Estimates, from a fitted model

Columns: ML-estimated band gap energy [eV]; ML-estimated heat of formation [eV atom⁻¹]; ML-estimated melting temperature T_m [K]; ML-estimated atomic volume Ω [Å³]
As1.128Se1.8S0.2, 1.80 -0.14 600 26
Sn2Na4Rb4S7, 2.66 -1.17 980 29
Ga2Rb2S5, 3.04 -1.15 990 27
Y25InO39, 5.71 -3.87 2600 14.8
Zn0.96Mg0.04I2O6, 3.93 -0.70 680 14.8
MgTi2I2O10, 3.11 -1.95 1200 13.2
CsLiP1.92V0.08O6, 3.47 -2.55 990 15.3
HfGeSe3, 1.12 -0.99 1300 24
Na2PdS2, 1.45 -0.97 1100 20
ZnCu1.81Ag0.19SnSe4, 1.00 -0.48 1100 23
AgGaHg2S4, 1.38 -0.41 1100 23
Tl4CdCl6, 3.61 -1.13 630 29
Ga0.92In0.08N, 2.97 -0.66 2100 11.8
Sn0.12Pb0.88Se, 0.09 -0.49 1300 29
LaH5Se1.4S0.6O8, 5.38 -1.57 700 11.5
Cs2CuBr2Cl2, 1.91 -1.58 670 34